Machine-learning estimates for possibly hypothetical materials.

Within ML-r²SCAN+rVV10 with HSE06 band edges, the Fm-3m BaTe (100)/P63mc ZnO (0001)A interface is found to have a valence offset (film less substrate) of 1.51 eV. the R-3 CrGeTe3 (0001)/I4/mmm Sr2TiO4 (001) interface was studied in ML-r²SCAN+rVV10 with HSE06 band edges, where its valence offset (film less substrate) equals 0.18 eV. F-43m CdTe(110) on P42/nmc ZrO2(001) was studied in ML-r²SCAN+rVV10 with HSE06 band edges, where its valence offset (film less substrate) equals 3.19 eV. Cmcm SnSe(010) on 4H SiC(0001)A was studied in ML-r²SCAN+rVV10 with HSE06 band edges, where its valence offset (film less substrate) equals 1.43 eV. Within ML-r²SCAN+rVV10 with HSE06 band edges, the Pnma BaCO3 (101)/I-4 ZnIn2Te4 (100) interface, lattice match 2 is found to have a valence offset (film less substrate) of -0.87 eV. the F-43m NbFeSb (100)/Pnma GeSe (100) interface was studied in ML-r²SCAN+rVV10 with HSE06 band edges, where its valence offset (film less substrate) equals 0.07 eV. the R-3c LaAlO3 (0001)/R3m InSe (0001) interface, lattice match 2 was studied in ML-r²SCAN+rVV10 with HSE06 band edges, where its valence offset (film less substrate) equals -1.56 eV. Within ML-r²SCAN+rVV10 with HSE06 band edges, P-4m2 CdZnTe2(001) [zincblende (100)] on Fd-3m Si(100), fit 2 is found to have a valence offset (film less substrate) of -0.34 eV. P-3m1 PtS2(0001) on Pm-3m Rb3AuO(110) was studied in ML-r²SCAN+rVV10 with HSE06 band edges, where its valence offset (film less substrate) equals -0.41 eV. the Pnma BaI2 (100)/Fd-3m C (100) interface was studied in ML-r²SCAN+rVV10 with HSE06 band edges, where its valence offset (film less substrate) equals -0.14 eV. Fm-3m K2S(111) on P43212 ZnP2(001) was studied in ML-r²SCAN+rVV10 with HSE06 band edges, where its valence offset (film less substrate) equals -0.90 eV. Within ML-r²SCAN+rVV10 with HSE06 band edges, the P63/mmc InSe (0001)/Pnma LaInO3 (110) interface is found to have a valence offset (film less substrate) of 0.63 eV. Within ML-r²SCAN+rVV10 with HSE06 band edges, the P-3m1 SnS2 (0001)/F-43m InP (100) interface is found to have a valence offset (film less substrate) of -1.60 eV. the I-42m Cu2HgGeS4 (001)/P4/nmm LaSF (001) interface was studied in ML-r²SCAN+rVV10 with HSE06 band edges, where its valence offset (film less substrate) equals 1.52 eV. Within ML-r²SCAN+rVV10 with HSE06 band edges, the Fm-3m Li3Sb (110)/Fm-3m CaF2 (110) interface is found to have a valence offset (film less substrate) of 6.94 eV. Within ML-r²SCAN+rVV10 with HSE06 band edges, the Pnma CaSc2O4 (001)/Fm-3m Cs2SnCl6 (100) interface, lattice match 2 is found to have a valence offset (film less substrate) of 1.08 eV. Within ML-r²SCAN+rVV10 with HSE06 band edges, C2/m Al2O3(100) on Pnma SnS(100) is found to have a valence offset (film less substrate) of -3.17 eV. the F-43m GaSb (110)/F-43m CdTe (110) interface was studied in ML-r²SCAN+rVV10 with HSE06 band edges, where its valence offset (film less substrate) equals 0.93 eV. Within ML-r²SCAN+rVV10 with HSE06 band edges, the Pm-3m ScF3 (110)/P-3m1 MgTi2Hf2 (0001) interface is found to have a valence offset (film less substrate) of -6.35 eV. Within ML-r²SCAN+rVV10 with HSE06 band edges, the Pnnm FeP2 (101)/P21/c SrNb2O6 (010) interface is found to have a valence offset (film less substrate) of 3.10 eV. the Amm2 BaTiO3 (100)/Pnma PbBi2S4 (001) interface was studied in ML-r²SCAN+rVV10 with HSE06 band edges, where its valence offset (film less substrate) equals -1.67 eV. Within ML-r²SCAN+rVV10 with HSE06 band edges, the P63mc BeO (11-20)/Pn-3m Cu2O (111) interface, lattice match 3 is found to have a valence offset (film less substrate) of -3.20 eV. the Fm-3m MgSe (100)/Imma Zn2SnO4 (001) [spinel (100)] interface was studied in ML-r²SCAN+rVV10 with HSE06 band edges, where its valence offset (film less substrate) equals 1.78 eV. Within ML-r²SCAN+rVV10 with HSE06 band edges, the Fm-3m NaBr (100)/R-3m KYTe2 (10-14) interface is found to have a valence offset (film less substrate) of -2.75 eV. Within ML-r²SCAN+rVV10 with HSE06 band edges, the P6322 BaAl2O4 (10-10)/F-43m InP (110) interface is found to have a valence offset (film less substrate) of -2.45 eV. Within ML-r²SCAN+rVV10 with HSE06 band edges, the Pn-3m SiC2N4 (110)/Fm-3m SrO (100) interface is found to have a valence offset (film less substrate) of -1.79 eV. the F-43m InP (110)/P-4m2 InGaSb2 (001) [zincblende (100)] interface was studied in ML-r²SCAN+rVV10 with HSE06 band edges, where its valence offset (film less substrate) equals -1.01 eV. Within ML-r²SCAN+rVV10 with HSE06 band edges, the P-3m1 Pr2O2Se (01-11)/F-43m CdTe (110) interface (remark: 4f levels left out) is found to have a valence offset (film less substrate) of -0.48 eV. the Pbam Ca2SnO4 (010)/R-3c Al2O3 (0001) interface was studied in ML-r²SCAN+rVV10 with HSE06 band edges, where its valence offset (film less substrate) equals 0.72 eV. Within ML-r²SCAN+rVV10 with HSE06 band edges, the F-43m TiCoSb (100)/R-3m RbTmO2 (0001) interface (remark: 4f levels left out) is found to have a valence offset (film less substrate) of -0.36 eV. the F-43m ZnTe (110)/F-43m ScNiBi (110) interface, lattice match 2 was studied in ML-r²SCAN+rVV10 with HSE06 band edges, where its valence offset (film less substrate) equals -1.42 eV. the Fm-3m Rb2S (110)/C2/c Nb2O5 (100) interface was studied in ML-r²SCAN+rVV10 with HSE06 band edges, where its valence offset (film less substrate) equals 2.33 eV.